Estimates, from a fitted model

Each compound, then its ML-estimated atomic volume [Å³]
Ba2SrLu2O6 = 17.05
H9C3SIF2 = 12.35
Rb2SnP2Se9 = 30.2
GdH13Cl2O7 = 10.42
W3H2OF12 (#8) = 12.61
Na2AlSb2 = 28.6
NdInNi2 = 18.70
Y0.3Tb2.7AlK0.94O0.055 = 33.4
NaSi0.15Sn0.85P = 25.2
In2AgAsSe2 = 27.5
TiZn2MoO7 (#4) = 13.35
Co2H6Si4O4F = 11.99
Ni2Rh17C4 = 12.29
LiCdAsS3 (#15) = 21.4
Sm2B5F21 = 13.09
K4Zr3Te16 = 34.2